Rough figures, taken from calculations and perturbed at random

1. monoclinic HfO2, S_O-H_i pair: approximate HSE06 (remark: a level of S_O–H_i may be missing) binding energy (positive if they attract) (S_O(0) + H_i(-1) → S_O–H_i(-1)) 0.34 eV
2. α-Al2O3, nearest-neighbor pair of a Cu interstitial and N in place of one O atom: approximate HSE06 energy released by the reaction N_O(0) + Cu_i(+2) → N_O–Cu_i(+2) 0.91 eV
3. Si-I, B on Si's site next to interstitial Cr: approximate HSE06 pair binding energy at total charge +1 0.56 eV
4. α-quartz SiO2, complex of fluorine replacing an oxygen atom and a hydrogen interstitial: approximate HSE06 (remark: the host may rearrange around F_O(0)) binding energy in the neutral charge state 4.24 eV